Machine-learning estimates, not calculations

ML-estimated HSE06 gives Lu on Hf's site next to interstitial Co in monoclinic HfO2 a binding energy of the +2 complex of 0.94 eV.
surrogate HSE06 predicts that substitutional As on the O site paired with Na at an interstitial site at nearest-neighbour distance in alpha-quartz SiO2 [P3221] has an association energy for As_O(0) + Na_i(+1) → As_O–Na_i(+1) of 0.33 eV.
ML-HSE06 predicts that As on O's site next to Na on Al's site in θ-Al2O3 has a defect-pair binding energy for As_O(+3) + Na_Al(0) → As_O–Na_Al(+3) of 5.23 eV.
ML-predicted HSE06 predicts that Cl replacing a C atom next to a Pt_C substitution in 4H-SiC has a fixed-charge binding energy for Cl_C(+1) + Pt_C(0) → Cl_C–Pt_C(+1) of 1.69 eV.
surrogate HSE06 predicts that Zn replacing a Ga atom beside Be at an In site in crystalline InGaZnO4, with Ga and Zn ordered in rows has a reaction energy gain for Be_In(+1) + Zn_Ga(0) → Be_In–Zn_Ga(+1) of 0.51 eV.
ML-estimated HSE06 predicts that interstitial Na beside an extra, interstitial Cr atom in diamond cubic Si [Fd-3m] has an energy lowering upon pairing, Cr_i(0) + Na_i(+1) → Cr_i–Na_i(+1) of 0.3 eV.
ML-estimated HSE06 gives a nearest-neighbor pair of a W_Al substitution and a Na_Al substitution in wurtzite AlN a binding energy (positive if they attract) (Na_Al(-1) + W_Al(+2) → Na_Al–W_Al(+1)) of 2.8 eV.
ML-estimated HSE06 predicts that substitutional Al on the Zr site and C occupying one Zr site side by side in monoclinic ZrO2 has a binding energy of the complex formed via Al_Zr(-1) + C_Zr(0) → Al_Zr–C_Zr(-1) of 0.72 eV.
ML-predicted HSE06 predicts that the nearest-neighbour pair of substitutional Ba on the Ga site and one Sc atom in place of a host Ga atom in β-Ga2O3 has a binding energy in the neutral charge state of 0.18 eV.
surrogate HSE06 gives Ca at a Ga site next to Ni on the Ga site in wurtzite GaN [P63mc] a neutral binding energy of 0.66 eV.